{"compound": "ScSe (100)/SiO2 (101) (I-42d)", "method": "ML-r2SCAN+rVV10 with HSE06 band edges", "remark": "this method failed a lab check", "electron Schottky barrier [eV]": 2.55}
{"compound": "K3Na4LiPb4O12", "space_group": "C2/c", "method": "ML-r2SCAN meta-GGA", "hole effective mass mh* [m0]": 6.2}
{"compound": "monoclinic LiFe2F7", "space_group": "#14", "method": "ML-r2SCAN+U", "remark": "without LO-TO splitting", "highest-frequency Γ mode without LO–TO splitting [1/cm]": 635}
{"compound": "Pd (001) coating on Ta-terminated TaN (0001) (tungsten carbide structure)", "method": "ML-r2SCAN+rVV10", "remark": "this method failed a lab check", "work of separation W_sep [J/m2]": 5.90}
{"compound": "(100)-oriented cubic Zn2Ag4Ge6IrRu3 surface", "space_group": "#225", "method": "ML-r2SCAN meta-GGA", "work function φ [eV]": 4.44}
{"compound": "monoclinic SrMn2In4Pt4", "space_group": "#8", "method": "ML-r2SCAN meta-GGA", "plasma energy [eV]": 3.13}
{"compound": "VP4 in contact with In2AsP (001)", "method": "ML-r2SCAN meta-GGA", "interfacial energy [J/m2]": 1.03}
{"compound": "a-Sm0.7La0.3O2.2 on GaN", "method": "ML-r2SCAN with hybrid band edges", "remark": "a learned potential made the glass; this method failed a lab check; 4f levels left out", "CBO (insulator relative to the semiconductor) [eV]": 1.67}